Output of a DFT surrogate.

Y₂MoNbSi₂C (space group Cm, No. 8) by ML-r²SCAN -> B/G ratio 1.71
Ca₂Cu₂Ga₃ (space group C2/m, No. 12) by ML-r²SCAN -> B/G ratio 1.79
Hf₅TiMoPN₇ (space group P3m1, No. 156) by ML-r²SCAN -> B/G ratio 1.75
Ti4GeSbW2 (space group Cmce) by ML-r²SCAN -> B/G ratio 2.28
TiFeMgRh (space group F-43m) by ML-r²SCAN -> B/G ratio 2.07
Sr4GaON3 (space group Pbca) by ML-r²SCAN -> B/G ratio 1.81
LuSe (space group Pm-3m) by ML-r²SCAN -> B/G ratio 2.77
Ti₄PtIn₅ (space group P4/mmm, No. 123) by ML-r²SCAN -> B/G ratio 1.86
Sr₃Ca₃In₆Rh₄ (space group P4̄2m, No. 111) by ML-r²SCAN -> B/G ratio 2.67
Sr₂MgPd₄Ga₃ (space group P4̄m2, No. 115) by ML-r²SCAN -> B/G ratio 3.94
Sr₂Ag₄In₃Al (space group P4̄m2, No. 115) by ML-r²SCAN -> B/G ratio 3.64
La₄Mg₁₂Zr₂Mn₃Ga₇ (space group Fmm2, No. 42) by ML-r²SCAN -> B/G ratio 1.47